Surrogate-model predictions

Task: estimate the estimated HSE result for interstitial vanadium next to a substitutional selenium dopant in silicon.
Answer: binding energy (positive if bound) for (Se<sub>Si</sub>-vanadium<sub>i</sub>)[+] formed from Se<sub>Si</sub>[0] + vanadium<sub>i</sub>[+] 1.23 eV

Q: What does surrogate HSE06 give for a single C interstitial and Se on the O sublattice on neighbouring sites in monoclinic HfO2 (P21/c) (remark: shallow levels aren't counted)?
A: The E_C − ε(+2/0) is 2.73 eV.

Task: estimate the ML-estimated HSE06 result for Al occupying one Ga site adjacent to substitutional As on the O site in monoclinic Ga2O3.
Answer: binding energy for Al_Ga(0) + As_O(+3) → Al_Ga–As_O(+3) 0.06 eV

Task: estimate the surrogate HSE06 result for a nearest-neighbor pair of a Mn interstitial and Si at a Ga site in wurtzite GaN (P63mc).
Answer: defect-pair binding energy for Si_Ga(+1) + Mn_i(0) → Si_Ga–Mn_i(+1) 0.14 eV